Estimates, from a fitted model

Each compound, then its ML-estimated forbidden gap [eV]
Cs2 Mn2 O12 S3: 5.57
Ba1 Ga2 Te4: 1.41
Zn(GdO3)2: 4.51
Ba0.06Sr0.94ZrO3 (Imma): 5.52
N8 Na16 O1 Ta2: 1.98
Ba2EuSiSbO8: 3.32
O9 Sb8 Se3: 2.17
Cd3 H9 K1 O14 Zr3: 4.44
Cu0.55Ga0.22Ge0.78S2: 2.04
Al1 Cl3 O2 Se1: 4.48
Sc0.39Al0.61N: 4.42
Hg3 I8 Rb2: 2.53
Na0.02Li0.98IO3: 4.27
Pb0.78Sr0.22Se: 0.73
Nd1 S3 Sb1: 1.52
Ca0.08Cd0.92AsS2Cl: 2.50